# Learned estimates of DFT results for materials that may not exist (not calculations)

With ML-DFT-r2SCAN, we obtain for UNiSb (F-43m, No. 216) an electron polaron mass of 1.02 m_e. With ML-DFT-r2SCAN, we obtain for CsH2PO4 (P21) an electron polaron mass of 1.20 m_e. With ML-DFT-r2SCAN, we obtain for Be2ZnO3 (Cc, No. 9) an electron polaron mass of 0.54 m_e. With ML-DFT-r2SCAN, we obtain for YMg3Ga3N3O4 (P1) an electron polaron mass of 0.47 m_e.